Machine-learning estimates, not calculations

surrogate r2SCAN+rVV10 predicts that Be(0001) in contact with corundum-structured In₂O₃(011̄2) (remark: this method failed a lab check: a work of adhesion's change between two substrates) has a work of separation W_sep of 2 J/m2.